Surrogate-model predictions

- YOF in R-3m, Hf_Y with a neighbouring V_Y, q = -2, rhombohedral: ML-estimated r2SCAN diffusion barrier 3.28 eV